Within ML-r2SCAN+rVV10 with HSE06 band edges, tetragonal AgIn5Se8(001) on top of c-BN(110) is found to have a VBM of AgIn5Se8 relative to BN of 2.3 eV.